Mn$_2$Co(SO$_4$)$_2$(TeO$_3$)$_2$ [P-1, triclinic], T = 300 K
functional: ML-r2SCAN+U
lattice thermal conductivity: 1.9 W/(m K)

Mn$_5$VNi$_2$S$_{11}$ [R-3m, rhombohedral]
functional: ML-DFT-r2SCAN
resistivity times mean free path: 44 ×10⁻¹⁶ Ω m²

Ti4Mn3Fe3Ni2 [P-6m2]
functional: ML-DFT-r2SCAN
wavelength (dip in reflectance): 437 nm

Se$_{26}$H$_{32}$Hf$_2$O$_2$ [P-42m, tetragonal]
functional: ML-r2SCAN+rVV10
distance to the next conduction band: 0.0 eV

ZnMnIn$_4$S$_8$ [I2$_1$2$_1$2$_1$, orthorhombic]
functional: ML-r2SCAN shifted to the HSE06 gap
birefringence at long wavelengths: 0.010

SrYAl$_3$Zn$_2$O$_9$ [P-1, triclinic]
functional: ML-DFT-r2SCAN
distance to the next conduction band: 1.9 eV

lutetium scandate (LuScO$_3$) [R-3c, rhombohedral]
functional: ML-r2SCAN shifted to the HSE06 gap
refractive index at 589 nm (across c): 2.0

ZnS2O6 [R3]
functional: ML-r2SCAN+U+rVV10 shifted to the HSE06 gap
onset of direct absorption at 1 per μm: 6.6 eV